compound; method; remark; result
Sr3Co on amorphous ZrO2 with 7 O/nm² between them; ML-r2SCAN; a learned potential made the glass; work of separation W_sep without relaxation 3.07 J/m^2
film of a-La0.8Y0.2O1.5 on InGaAs2; ML-r2SCAN with hybrid band edges; "a learned potential made the glass; this method failed a lab check"; conduction-band offset ΔEc (La0.8Y0.2O1.5 relative to InGaAs2) 2.70 eV